Values estimated by a neural network for known or invented materials.

a-ZrO<sub>2</sub>/LaTa interface / ML-r2SCAN (remark: a learned potential made the glass; this method failed a lab check) / eWF: 3.57 eV
amorphous Fe<sub>48</sub>Si<sub>37</sub>Nb<sub>15</sub> alloy / ML-r2SCAN (remark: a learned potential made the glass; the modulus is about 15% above a fully relaxed glass's) / elastic modulus: 170 GPa
Fr2CaCdI6 (P-3m1) / ML-r2SCAN+rVV10 / predicted bandgap energy: 2.71 eV
FrPb<sub>2</sub>CuSeS<sub>2</sub> (R-3m, No. 166) / ML-r2SCAN / B<sub>0</sub>: 38.1 GPa
Ca<sub>3</sub>Cr<sub>2</sub>O<sub>7</sub> (Cmc2<sub>1</sub>, No. 36), Cr/Ca site exchange, charge: 0 / ML-r2SCAN / antisite pair formation energy (nearby sites): 2.94 eV
CoHPO3·H2O (Pca21) / ML-r2SCAN+U / predicted bandgap energy: 3.74 eV
Mo<sub>3</sub>S<sub>4</sub>/SiGe(001) contact / ML-r2SCAN / γ<sub>int</sub>: 0.76 J/m2
a-Si<sub>0.92</sub>Ge<sub>0.08</sub>O<sub>0.71</sub>N<sub>0.86</sub> / ML-r2SCAN (remark: a learned potential made the glass) / low-frequency dielectric constant: 6.70
a-HfSiO<sub>4</sub>/Lu<sub>3</sub>Si interface / ML-r2SCAN (remark: a learned potential made the glass) / W<sub>sep</sub> (unrelaxed): 3.07 J/m2
Zn2TeS (R3m), O on Te's site / an ML model of the study of a defect (r2SCAN+rVV10, against HSE06's band edges, with one trapped carrier's self-interaction removed) (remark: further charges may be stable) / E<sub>f</sub>(defect) at E<sub>F</sub> = (E<sub>V</sub> + E<sub>C</sub>)/2 for the most favorable chemical potentials: 0.68 eV
Si<sub>4</sub>H<sub>6</sub>O<sub>3</sub>Te<sub>2</sub> (P2<sub>1</sub>/c, No. 14) / ML-r2SCAN+rVV10 / electron effective mass: 0.97 m0
Ti<sub>8</sub>Pt<sub>18</sub>Mn (R-3m, No. 166) / ML-r2SCAN / predicted bandgap energy: 0.00 eV
Pt<sub>2</sub>Sc<sub>3</sub> (R-3, No. 148) / ML-r2SCAN / room-temperature resistivity: 180 μΩ-cm
Bi(0001) deposited on Co-terminated FeSi-type CoSi(111) / ML-r2SCAN+rVV10 (remark: this method failed a lab check) / ideal work of separation: 1.25 J/m2
Tl(0001) deposited on orthorhombic perovskite-type NaTaO<sub>3</sub>(120) / ML-r2SCAN+rVV10 with HSE06 band edges / Schottky barrier Φ<sub>n</sub>: -0.12 eV
TlAuNpSe<sub>3</sub> (Cmcm, No. 63) / ML-r2SCAN+rVV10 / hole mass: 1.43 m0